compound  space group  case  method  remark  result
NaGe3SbTe5  R3m  -  ML-DFT (r2SCAN)  -  hole Frohlich coupling 0.57
ScLaFeAu  F-43m  -  ML-DFT (r2SCAN)  -  wavelength (dip in reflectance) 533 nm
ordered ZnGe0.5Si0.5As2  I-4  -  ML-r²SCAN+rVV10 and r²SCAN  -  elastic constant (C13) 52 GPa
lutetium scandium bismuth antimonide (Lu2ScBi4Sb2)  Cmcm  -  ML-DFT (r2SCAN)  -  vibrational free energy (600 K) -255 meV/atom
Gd2Be3W2O12  I41/acd  -  ML-DFT (r2SCAN)  -  refractive index 2.09
RhRu2O6  P21/c  -  ML-DFT (r2SCAN)  -  elastic constant (C66) 190.6 GPa
UMoC4  Pbam  -  ML-DFT (r2SCAN)  -  bulk over shear modulus 1.47
Si5H9I2O4P  P2_1  -  ML-r²SCAN+rVV10  -  density 2.28 g/cm³
Gd2TiIn9  P4/mnc  -  ML-DFT (r2SCAN)  -  reflectance (450 nm) 62.0 %
calcium terbium gallium silicide (CaTbGa2Si2)  P-3m1  -  ML-DFT (r2SCAN)  -  elastic constant (C33) 112 GPa
gold silicide (AuSi2)  Pnnm  -  ML-DFT (r2SCAN)  -  absorption of a small sphere in water (400 to 700 nm) 8.35 μm²/μm³
Fe-Pd-In compound FePd2In4  P4/mmm  (001) slab  ML-DFT (r2SCAN)  -  tensile surface stress averaged over directions 1.02 N/m
scandium zirconium niobium antimonide (ScZrNb2Sb2)  I4mm  -  ML-DFT (r2SCAN)  -  reflectance (450 nm) 46.7 %
ordered In0.125Ga0.875P  Pnma  -  ML-DFT (r2SCAN)  -  distance to the next conduction band 0.00 eV
strontium lanthanum zirconium nitride (SrLa2ZrN)  P4/mmm  -  ML-r²SCAN+rVV10  -  reflectance (650 nm) 54.9 %
LaGaOSe2  P-3  -  ML-DFT (r2SCAN)  -  mean phonon frequency 191 cm-1
Li3ScI4Br2  C2  -  ML-r²SCAN+rVV10  -  formation energy with spin-orbit coupling -1.54 eV/atom
yttrium manganese rhodium carbide (YMnRhC2)  I-4m2  -  ML-DFT (r2SCAN)  -  resistivity times mean free path along best axis 14.2 ×10⁻¹⁶ Ω m²
zinc aluminum germanide (Zn6AlGe)  P-6m2  -  ML-DFT (r2SCAN)  -  interband ε2 (3 eV) 9.9
Sr-Sc-Ir compound SrScIr4  F-43m  -  ML-DFT (r2SCAN)  -  reflectance (550 nm) 72.3 %
silver manganese sulfide (Ag2MnS3)  Cc  -  ML-DFT (r2SCAN)  -  cohesive energy 3.32 eV/atom
Ti-Ni-Pd compound Ti4Ni3Pd  R-3m  (0001) slab  ML-DFT (r2SCAN)  -  tensile surface stress averaged over directions 1.68 N/m
CdAl3Sb5  I41/a  -  ML-r²SCAN+rVV10 shifted to the HSE06 gap  -  birefringence at 589 nm 0.37
Rb3TlAt4  R-3m  -  ML-r²SCAN + SOC  -  valence spin splitting 0.00 meV
SrZn(SO4)2  R-3  at 300 K  ML-DFT (r2SCAN)  -  median lifetime (heat carriers) 2.69 ps
La-Mn-Rh-Ir compound La8MnRh2Ir  P2/m  -  ML-DFT (r2SCAN)  -  highest plasma frequency 2.16 eV
CaF2  Pnma  (011) surface, from the bulk band edges  ML-DFT (r2SCAN)  -  electron affinity -0.07 eV
Mg2Zn2Fe3AsO10  P-3m1  -  ML-DFT (r2SCAN)  -  magnon bandwidth 67 meV
amorphous Sb42Ge15Te43  -  -  ML-r²SCAN+rVV10  a learned potential made the glass  mean coordination 2.8
Fm-3m Al(100) on Fm-3m CaO(100)  -  -  ML-r²SCAN+rVV10 with HSE06 band edges  this method failed a lab check  hole barrier 3.70 eV
Mg-Ni-Pt-Zn compound MgNiPt4Zn4  P2_1/m  -  ML-DFT (r2SCAN)  -  reflectance (450 nm) 52.4 %
La-Ir-Ga compound La3Ir2Ga7  Cmmm  -  ML-DFT (r2SCAN)  -  states at Fermi level with spin-orbit coupling 0.508 per eV per atom